Surrogate-model predictions

| crystal | method | remark | result |
|---|---|---|---|
| PtTe(0001) with a NiGe(101) overlayer | surrogate r²SCAN+rVV10 | - | work of separation per unit area 1.42 J/m^2 |
| Pt(001) coating on Al-terminated Ti2AlN(0001) (211 MAX structure) | surrogate r²SCAN+rVV10 | this method has passed no lab check, and failed one on pairs that react | interface separation energy 5.45 J/m^2 |
| Lu2WO6(001) with a Ti5Si3(10-10) overlayer | surrogate r²SCAN+rVV10 | this method failed a lab check: work of separation | work of separation per unit area 3.54 J/m^2 |
| P63/mmc Cd(0001) on I-42d CuPN2(100) | surrogate r²SCAN+rVV10 | this method failed a lab check: work of separation | work of separation per unit area 1.48 J/m^2 |
| Cu3TaS4(110) with a Rh2O3(100) overlayer | surrogate r²SCAN+rVV10 | - | work of separation per unit area 1.11 J/m^2 |
| ZnGa2O4(100) with a MgSe(100) overlayer | surrogate r²SCAN+rVV10 | - | work of separation per unit area 1.22 J/m^2 |
| P63/mmc V2AlC(0001) on Pmmn Cu3Al(001) | surrogate r²SCAN+rVV10 | - | work of separation per unit area 4.26 J/m^2 |
| cubic PbTiO3(100) with a ZnSe(110) overlayer | surrogate r²SCAN+rVV10 | - | work of separation per unit area 0.66 J/m^2 |
| CaZrO3(100) with a LaLuO3(100) overlayer | surrogate r²SCAN+rVV10 | - | work of separation per unit area 2.99 J/m^2 |
| P4/nmm BiOBr(001) on P4/nmm PbClF(001) | surrogate r²SCAN+rVV10 | - | work of separation per unit area 0.41 J/m^2 |
| BaSi2O5(100) with a HfRu(111) overlayer | surrogate r²SCAN+rVV10 | this method failed a lab check: work of separation | work of separation per unit area 1.12 J/m^2 |
| W2B(001) with a tetragonal MoO2(001) overlayer | surrogate r²SCAN+rVV10 | - | work of separation per unit area 3.69 J/m^2 |
| MoSi2(110) with a ZrRh3(100) overlayer | surrogate r²SCAN+rVV10 | - | work of separation per unit area 4.9 J/m^2 |
| tetragonal ZrO2(100) with a Pt2Te3(0001) overlayer | surrogate r²SCAN+rVV10 | this method failed a lab check: work of separation | work of separation per unit area 0.51 J/m^2 |
| YCo5(0001) with a Pb(100) overlayer | surrogate r²SCAN+rVV10 | - | work of separation per unit area 2.31 J/m^2 |
| Zr(0001) coating on B-terminated MoB2(0001) (rhombohedral MoB2 structure) | surrogate r²SCAN+rVV10 | this method has passed no lab check, and failed one on pairs that react | interface separation energy 5.79 J/m^2 |
| Cu2CdGeSe4(103) with a Pd3Sn(110) overlayer | surrogate r²SCAN+rVV10 | this method failed a lab check: work of separation | work of separation per unit area 1.53 J/m^2 |
| NbFeSb(100) with a ScS(100) overlayer | surrogate r²SCAN+rVV10 | this method failed a lab check: work of separation | work of separation per unit area 1.74 J/m^2 |
| Cu2HgGeS4(001) with a ScPd3(100) overlayer | surrogate r²SCAN+rVV10 | this method failed a lab check: work of separation | work of separation per unit area 2.34 J/m^2 |
| FePt(001) with a TiTe2(0001) overlayer | surrogate r²SCAN+rVV10 | - | work of separation per unit area 1.48 J/m^2 |
| Ba2HfS4(001) with a Ti(0001) overlayer | surrogate r²SCAN+rVV10 | this method failed a lab check: work of separation | work of separation per unit area 1.6 J/m^2 |
| BaO2(001) with a PrH2(110) overlayer | surrogate r²SCAN+rVV10 | this method failed a lab check: work of separation | work of separation per unit area 2.73 J/m^2 |
| Mo(110) coating on In2O3(11−20) (corundum structure) | surrogate r²SCAN+rVV10 | this method failed a lab check: a work of adhesion's change between two substrates | interface separation energy 3.13 J/m^2 |
| Ir(001) on Ru-ended RuSi(111) (caesium chloride structure) | surrogate r²SCAN+rVV10 | this method has passed no lab check, and failed one on pairs that react | interface separation energy 4.42 J/m^2 |
| LaPt2(111) with a Ti8C5(0001) overlayer | surrogate r²SCAN+rVV10 | - | work of separation per unit area 3.35 J/m^2 |
| Ca3SnO(110) with an YGe(111) overlayer | surrogate r²SCAN+rVV10 | this method failed a lab check: work of separation | work of separation per unit area 0.99 J/m^2 |
| PbF2(111) with a MgO(100) overlayer | surrogate r²SCAN+rVV10 | - | work of separation per unit area 0.55 J/m^2 |
| SnO2(110) with a Ca(110) overlayer | surrogate r²SCAN+rVV10 | this method failed a lab check: work of separation | work of separation per unit area 2.41 J/m^2 |
| MgAl2O4(111) with a La4Ti3O12(0001) overlayer | surrogate r²SCAN+rVV10 | - | work of separation per unit area 2.99 J/m^2 |
| Ir(111) coating on N-terminated TaN(11−21) (ε-TaN structure) | surrogate r²SCAN+rVV10 | this method has passed no lab check, and failed one on pairs that react | interface separation energy 3.25 J/m^2 |
| BaSnO3(100) with a Cu2CdSiTe4(001) overlayer | surrogate r²SCAN+rVV10 | - | work of separation per unit area 0.87 J/m^2 |
| Ca4P2O(001) with a TiC(100) overlayer | surrogate r²SCAN+rVV10 | this method failed a lab check: work of separation | work of separation per unit area 0.8 J/m^2 |